Provenance: each value below was estimated by a machine-learned model emulating the named method, and none was calculated or measured. Some random noise has been added.

The estimated r2SCAN separation energy per unit area (after relaxation, impurity kept on the side that minimizes the energy) for Mo(110) on LaScO3(100) with O impurities at 2.2e14 cm⁻² between them (remark: not checked against measurements) is about 1.6 J m-2.
If estimated r2SCAN is used for Os(0001) on VB(111) with 3.8 B atoms per square nanometre between them (remark: not checked against measurements), the resulting relaxed work of separation is 4.7 J m-2.
Next is LaB6(111) coated with Ba(110), with 0.50 ML of S at the boundary (remark: this method has passed no lab check, and failed one on pairs that react), where estimated r²SCAN+rVV10 puts the relaxed interfacial work of separation at 1.3 J m-2.
The impurity-modified work of separation obtained with estimated r²SCAN+rVV10 for Au(111) on Nb-terminated NbB2(0001) with 13.0 atoms/nm² of C where the two meet (remark: this method has passed no lab check, and failed one on pairs that react) is about 1.3 J m-2.
As for CoSi(001) covered first with B at 1.67 monolayer coverage and then with Hf(0001) (remark: not checked against measurements), the work of adhesion (energy per area to part the interface into relaxed surfaces, leaving the impurity where the energy is lower) with estimated r2SCAN comes out at 3.1 J m-2.
The entry for NiAl(110)/VSi-terminated V3Si(001) with 0.21 ML of Si between film and substrate (remark: this method has passed no lab check, and failed one on pairs that react) records the estimated r²SCAN+rVV10 relaxed work of separation (cost per unit area of detaching the film, with the impurity on the more favourable face) as 2.73 J m-2.
In the case of a layer of Pd(111) on a substrate of WC-terminated W2C(110) with 6.7e14 atoms/cm² of S sandwiched between them (remark: this method has passed no lab check, and failed one on pairs that react), the relaxed interfacial work of separation from estimated r²SCAN+rVV10 is about 2.1 J m-2.
Note on an overlayer of Cu(111) on B-terminated NbB2(0001) with N at 1/2 monolayer coverage at the buried interface (remark: this method has passed no lab check, and failed one on pairs that react): interfacial work of separation (both surfaces relaxed, impurity retained by the one that binds it more strongly) with estimated r²SCAN+rVV10 is 1.10 J m-2.
The estimated r²SCAN+rVV10 data give the work of separation (relaxed separated slabs minus the joined interface, per unit area, with the impurity on its preferred side) for the Ag(111)/rock salt-structured TaN(001) stack with an amount of O equivalent to 0.69 ML between the layers (remark: this method has passed no lab check, and failed one on pairs that react) as about 1.34 J m-2.
The estimated r²SCAN+rVV10 prediction for the work of separation of W(110)/NbO(110) with 12.0 atoms/nm² of Cl between film and substrate (remark: this method has passed no lab check, and failed one on pairs that react) is 1.84 J m-2.
System: YB6(111) covered first with N at a coverage of 1.43 ML and then with Bi(0001) (remark: this method has passed no lab check, and failed one on pairs that react); functional: estimated r²SCAN+rVV10; work of separation: about 0.6 J m-2.
For a system consisting of an interface holding 4.1 atoms of F per square nanometre between TiN(001) and baddeleyite-structured HfO2(111) (remark: not checked against measurements), the estimated r2SCAN relaxed separation work is 1.0 J m-2.
Question: For a layer of Cd(0001) on a substrate of zinc blende-structured SiC(110) with Mn at 5.0 atoms per nm² sandwiched between them (remark: not checked against measurements), what is the film-substrate work of separation (including relaxation, with the impurity remaining on the surface where it is more stable) in estimated r2SCAN? Answer: about 1.5 J m-2.
